formula	space group	theory	remark	estimated energy band gap [eV]
tetragonal ThFeGeSe	#129	ML-DFT-HSE06	-	0.00
monoclinic AgErSO2F6	#6	ML-DFT-HSE06	4f levels left out	5.16
tetragonal CdZn2I6	#81	ML-DFT-HSE06	-	3.60
orthorhombic Ca2Al2BO8	#70	ML-GW (G₀W₀@HSE06)	-	3.91
monoclinic Sr2PbI6	#12	ML-G0W0 with spin-orbit coupling	-	4.33
monoclinic SrGe3S4	#6	ML-DFT-HSE06	-	1.35
orthorhombic Lu2I5Cl	#22	ML-DFT-HSE06	-	4.00
CaHoV2O6	Pc	ML-DFT-HSE06	4f levels left out	1.80
monoclinic Ca3Pt2O7	#9	ML-DFT-HSE06	-	2.40
monoclinic Cu2MgSnTe2S2	#5	ML-HSEsol	-	1.12
rhombohedral BaAs2F12	#166	ML-GW (G₀W₀@r2SCAN)	-	10.97
triclinic InPO4	#2	ML-DD-RSH-CAM	-	7.00
rhombohedral CsPaO3	#148	ML-DFT-HSE06	-	5.11
triclinic C35H33NO4S	#1	ML-DD-RSH-CAM with spin-orbit coupling	-	5.59
monoclinic Zr3Ni3PdSn4	#6	ML-DFT-HSE06	-	0.00
orthorhombic BaHfTeSe2	#62	ML-DFT-HSE06	-	0.82